{"compound": "Os₃Ti deposited on amorphous HfSiO₄", "method": "ML-DFT (r2SCAN)", "remark": "a learned potential made the glass; this method failed a lab check", "effective metal work function [eV]": 4.4}